Machine-learning estimates, not calculations

ML-estimated HSE06 predicts that Nb on Ga's site next to Sn on Ga's site in zinc-blende GaAs (F-43m) has a defect-pair binding energy for Nb_Ga(+2) + Sn_Ga(+1) → Nb_Ga–Sn_Ga(+3) of -0.55 eV.
ML-estimated HSE06 gives the Mo_Ge-Mo_Ge pair in rutile GeO2 (P42/mnm) a binding energy for all-neutral constituents of 0.72 eV.
ML-predicted HSE06 gives the Ti_La-Cu_i pair in rhombohedral LaAlO3 (R-3c) a binding energy of the complex formed via Ti_La(-1) + Cu_i(0) → Ti_La–Cu_i(-1) of 1.38 eV.
estimated HSE06 gives one Li atom in place of a host Hf atom and a single Cd atom replacing Hf on neighbouring sites in monoclinic HfO2 a binding energy (positive if they attract) (Cd_Hf(-2) + Li_Hf(-1) → Cd_Hf–Li_Hf(-3)) of 0.33 eV.
surrogate HSE06 gives a S_N substitution next to a zirconium atom occupying a boron site in BN (F-43m) a charge-conserving binding energy for S_N(+1) + Zr_B(0) → S_N–Zr_B(+1) of 0.18 eV.
ML-HSE06 gives a single Zr atom replacing Si next to a single Br atom replacing O in alpha-quartz SiO2 (P3221) a binding energy (attraction positive) for Br_O(+1) + Zr_Si(0) → Br_O–Zr_Si(+1) of 0.63 eV.
ML-HSE06 gives the Zn interstitial adjacent to the Cl_i defect in wurtzite ZnO a binding energy for Cl_i(+1) + Zn_i(+2) + 2 e⁻ → Cl_i–Zn_i(+1) of -0.12 eV.
estimated HSE06 gives Hf on Al's site next to interstitial Cr in θ-Al2O3 (C2/m) a binding energy of the pair in charge state -1 of 1.28 eV.
surrogate HSE06 gives Fe at an interstitial site as a nearest neighbour of a single K atom replacing W in bulk 2H-WSe2 a reaction energy gain for K_W(-2) + Fe_i(+1) → K_W–Fe_i(-1) of 1.99 eV.
ML-estimated HSE06 predicts that the O monovacancy adjacent to substitutional Ta on the Ga site in InGaZnO4 (P2/m) (an ordered alloy) has a binding energy of the complex formed via Ta_Ga(+2) + v_O(0) → Ta_Ga–v_O(+2) of -0.15 eV.
estimated HSE06 predicts that Zr substituting for O as a nearest neighbour of one P atom in place of a host Zr atom in Hf0.5Zr0.5O2 in hafnia's polar orthorhombic form, with Hf and Zr in alternate (001) planes has a Fermi-level-dependent binding energy at mid-gap of 1.94 eV.
ML-estimated HSE06 gives the Ag_C-B_Si complex in 4H-SiC (P63mc) a binding energy (attraction positive) for Ag_C(-2) + B_Si(-1) → Ag_C–B_Si(-3) of 0.27 eV.
ML-HSE06 gives the nearest-neighbour configuration of interstitial Fe and Y occupying one In site in cubic In2O3 a pair binding energy at total charge +3 of 0.09 eV.
ML-estimated HSE06 predicts that barium replacing an aluminum atom paired with zirconium substituting for aluminum in wurtzite AlN has a binding energy associated with Ba_Al(-1) + Zr_Al(0) → Ba_Al–Zr_Al(-1) of 0.28 eV.
ML-estimated HSE06 gives Ga on the N sublattice in the first coordination shell of one As atom in place of a host N atom in wurtzite GaN a binding energy (positive if they attract) (As_N(0) + Ga_N(0) → As_N–Ga_N(0)) of 0.67 eV.
estimated HSE06 predicts that the W_Be-V_O pair in wurtzite BeO (P63mc) has an energy lowering upon pairing, W_Be(-2) + v_O(0) → W_Be–v_O(-2) of 4.4 eV.
surrogate HSE06 predicts that the Ba_Zr-Na_i pair in monoclinic ZrO2 (P21/c) has a binding energy (positive if they attract) (Ba_Zr(-2) + Na_i(+1) → Ba_Zr–Na_i(-1)) of 0.65 eV.
ML-estimated HSE06 gives the C_O-Zn_Si pair in HfSiO4 (I41/amd) a charge-neutral pair binding energy of 5.8 eV.
surrogate HSE06 predicts that the Mg_Ti-P_Ti complex in rutile TiO2 (P42/mnm) has a binding energy (positive if they attract) (Mg_Ti(0) + P_Ti(+1) → Mg_Ti–P_Ti(+1)) of 0.51 eV.
ML-estimated HSE06 gives the B_Ge substitutional defect as a nearest neighbour of an interstitial Cu atom in germanium a binding energy evaluated at mid-gap of 0.39 eV.
ML-estimated HSE06 predicts that S substituting for Si beside an Ag atom occupying a Si site in silicon has a pair binding energy at total charge 0 of 2.31 eV.
estimated HSE06 gives interstitial Mn next to interstitial O in β-Ga2O3 a binding energy associated with Mn_i(+1) + O_i(-1) → Mn_i–O_i(0) of 2 eV.
estimated HSE06 gives Ge substituting for B directly beside an interstitial F atom in zinc-blende BAs a binding energy (positive if they attract) (between neutral defects) of 2.45 eV.
ML-estimated HSE06 predicts that magnesium substituting for carbon paired with palladium at a carbon site in diamond (C) has a complex binding energy for total charge -2 of 3.17 eV.